Values estimated by a neural network (not first-principles results):

ML-r²SCAN gives Lu3In2 (R-3m) a reflectance (633 nm) of 53.2 %.

ML-r2SCAN+rVV10 gives CsSnTe₂ (I4/mcm) a reflectance (633 nm) of 28.2 %.

ML-r²SCAN predicts that Ba2PtCa (R3m) has a reflectance (633 nm) of 56.9 %.

ML-r²SCAN predicts that As₂Mg₇ (P3̄m1) has a reflectance (633 nm) of 61.7 %.